Learned estimates of DFT results for known or invented materials (not calculations).

ML-DFT (r2SCAN) run on Cu5Ni6Pd6Sb12 (space group Pnnm, orthorhombic) finished: wavelength of the dip in reflectivity = 437 nm
ML-DFT (r2SCAN) run on La2MgPt3Ge4 (space group P-4m2) finished: wavelength of the dip in reflectivity = 597 nm